# Output of a DFT surrogate (not first-principles results)

compound  symmetry  system  method  surface energy γ [J m⁻²]
KSbPoS  Cc  (100) surface  ML-r2SCAN+rVV10  0.26
Hf7N  P63/mmc  (10-11) surface  ML-DFT (PBEsol)  2.15
barium hafnium hydride (BaHf2H7)  I4_1md, No. 109  (110) surface  ML-DFT (r2SCAN)  0.81
intermetallic TbFe4Re8  I4/mmm, No. 139  (100) surface  ML-DFT (r2SCAN)  2.79
sodium rubidium fluoride (NaRbF2)  P6_3/mmc, No. 194  (11-24) surface  ML-DFT (r2SCAN)  0.38
intermetallic Ni7Pd3  C2/m, No. 12  (001) surface  ML-DFT (r2SCAN)  1.96
SrCa3Zn2Ge2Sb2  R-3m, No. 166  (10-17) surface  ML-DFT (r2SCAN)  0.69
intermetallic LaAgSc  P6_3/mmc, No. 194  (10-11) surface  ML-r2SCAN+rVV10  1.14
mercury zinc beryllium selenide (Hg4Zn3BeSe8)  P1, No. 1  (1-11) surface  ML-DFT (r2SCAN)  0.28
TaO(AsO4)  P2_1/c, No. 14  (20-1) surface  ML-r2SCAN+rVV10  1.15
Gd2Hf2O7  Fd-3m  (211) surface  ML-DFT (r2SCAN)  1.64
niobium vanadium carbide (Nb7V5C5)  C2/m, No. 12  (11-2) surface  ML-DFT (r2SCAN)  2.44